Within ML-r2SCAN with hybrid band edges, an a-B<sub>0.6</sub>Pb<sub>0.4</sub>O<sub>1.03</sub>N<sub>0.44</sub>/GaN gate stack (remark: a learned potential made the glass; this method failed a lab check) is found to have an electron tunneling barrier of 1.42 eV. an a-Si<sub>0.7</sub>Sr<sub>0.3</sub>O<sub>1.7</sub>/1L WS<sub>2</sub> gate stack was studied in ML-r2SCAN with hybrid band edges (remark: a learned potential made the glass; this method failed a lab check), where its electron tunneling barrier equals 2.73 eV.